# A fitted model's guesses for known or invented materials

| Compound | Symmetry | Functional | Mean electron mass [electron masses] |
|---|---|---|---|
| Zn4Ru3W21O52 | #148 | ML-r²SCAN | 9.6 |
| CaCdF4 | I41/amd | ML-r2SCAN+rVV10, without spin-orbit coupling, over all directions | 0.55 |
| KSrBiBr6 | #163 | ML-r2SCAN+rVV10 | 2.13 |
| CaBa14FeO16 | P4/mmm | ML-r2SCAN+U | 0.66 |